Approximate values: calculated results with some random noise added.

This section concerns B for Si in plane 3 (site 3, with 4 Si as neighbours) at a contact of amorphous Ti0.50Si0.50 on Si, sample 7, whose electron injection barrier shift in approximate r2SCAN (Ansatz, unrelaxed, k points: 4) is 0.41 eV.
In the approximate r2SCAN (VASP, relaxed, force limit: 0.01, spin orbit: False) description of a-Ti<sub>0.33</sub>Si<sub>0.67</sub>/Si (contact sample 2, dopant: In_Si, plane 2, site 1, NN: 4 Si), the electron injection barrier shift is about 0.02 eV.
Note that the approximate r2SCAN (VASP, relaxed, k points: 3) electron injection barrier shift for the boron dopant at void site 1, surrounded by 2 Ti and 4 Si atoms, in an amorphous Ti<sub>0.50</sub>Si<sub>0.50</sub> contact layer on silicon (wide sample 8) is about 0.17 eV.
The electron injection barrier shift that approximate HSE06 with spin–orbit coupling assigns to the selenium atom replacing silicon at film site 2, with 4 titanium and 2 silicon neighbours, in wide sample 3 of an amorphous Ti<sub>0.50</sub>Si<sub>0.50</sub> contact to silicon is about 0.0 eV.
The approximate HSE06 with spin–orbit coupling prediction for the electron injection barrier shift of Si<sub>0.5</sub>Ge<sub>0.5</sub> contacted by an amorphous Ti<sub>0.33</sub>(Si,Ge)0.67 film containing phosphorus on germanium site 4 (adjacent to 2 Ti, 3 Ge and 1 Si, sample 4) is about -0.11 eV.
As for the phosphorus impurity occupying germanium site 3 in plane 3, surrounded by 3 Ge and 1 Si, at an amorphous Ti<sub>0.33</sub>(Si,Ge)0.67 contact on Si<sub>0.5</sub>Ge<sub>0.5</sub> (sample 3), the electron injection barrier shift with approximate HSE06 with spin–orbit coupling comes out at about -0.9 eV.
In the case of sample 10 of the Si<sub>0.5</sub>Ge<sub>0.5</sub>/amorphous Ti<sub>0.50</sub>(Si,Ge)0.50 junction with Si replaced by S at site 1 of plane 1 (neighbour shell of 2 Ti, 2 Ge and 1 Si), the electron injection barrier shift from approximate HSE06 with spin–orbit coupling is 0.08 eV.
For a-Ni<sub>0.50</sub>Si<sub>0.50</sub>/Si (contact sample 4, dopant: Sn_Si, plane 3, site 3, NN: 4 Si), approximate r2SCAN (VASP, relaxed, k points: 4, spin orbit: False) gives the electron injection barrier shift as about -0.1 eV.
Note on Si<sub>0.5</sub>Ge<sub>0.5</sub> contacted by an amorphous Ti<sub>0.33</sub>(Si,Ge)0.67 film containing gallium on germanium site 6 (adjacent to 3 Ti, 1 Ge and 2 Si, sample 3): electron injection barrier shift with approximate HSE06 with spin–orbit coupling is about 0.01 eV.
In this work, the electron injection barrier shift for a-Ti<sub>0.50</sub>Si<sub>0.50</sub>/Si (contact sample 20, dopant: B_Si, plane 5, site 2, NN: 4 Si) at the approximate r2SCAN (VASP, relaxed, k points: 6) level is about 1.06 eV.
We consider Sn_Ge at the a-Ni<sub>0.50</sub>(Si,Ge)0.50/Si<sub>0.5</sub>Ge<sub>0.5</sub> interface (layer 1, site 3, neighbors: 1 Ni + 1 Ge + 2 Si, sample 2), for which the approximate r2SCAN (VASP, unrelaxed, k points: 4, spin orbit: False) electron injection barrier shift is about 0.15 eV.
Applied to the Sn dopant occupying void site 1, surrounded by 4 Ti and 5 Si atoms, in the film of amorphous-Ti<sub>0.50</sub>Si<sub>0.50</sub>-on-Si contact sample 23, approximate HSE06 (Ansatz, unrelaxed, k points: 2, spin orbit: False) gives the electron injection barrier shift as about -0.1 eV.
Going by approximate r2SCAN (Ansatz, unrelaxed), the electron injection barrier shift for the B dopant occupying void site 1, surrounded by 3 Ti and 5 Ge atoms, in the film of amorphous-Ti<sub>0.50</sub>Ge<sub>0.50</sub>-on-Ge contact sample 2 should be -0.12 eV.
Q: What is the approximate r2SCAN (VASP, relaxed) electron injection barrier shift for a substitutional selenium impurity at the amorphous-Ti<sub>0.50</sub>Ge<sub>0.50</sub>-on-Ge contact (sample 1, atomic plane 1, Ge site 3, first shell of 2 Ti and 3 Ge)? A: about -0.16 eV.
The approximate r2SCAN (VASP, relaxed) functional places the electron injection barrier shift for a-Ti<sub>0.50</sub>Si<sub>0.50</sub>/Si (contact sample 11, dopant: Sn_Si, plane 3, site 1, NN: 4 Si) at -0.15 eV.
Property: electron injection barrier shift; system: As for Si in plane 2 (site 1, with 4 Si as neighbours) at a contact of amorphous Ti0.33Si0.67 on Si, sample 2; approximate HSE06 with spin–orbit coupling value: about -0.2 eV.
Note on Al for Ge in the film (site 6, with 3 Ti, 1 Ge and 2 Si as neighbours) at a contact of amorphous Ti0.33(Si,Ge)0.67 on Si0.5Ge0.5, sample 3: electron injection barrier shift with approximate r2SCAN (Ansatz, unrelaxed, k points: 4) is about -0.03 eV.
The approximate r2SCAN (VASP, relaxed, spin orbit: False) functional places the electron injection barrier shift for a-Ti<sub>0.50</sub>Si<sub>0.50</sub>/Si (contact sample 3, dopant: In_Si, plane 4, site 4, NN: 4 Si) at 0.74 eV.
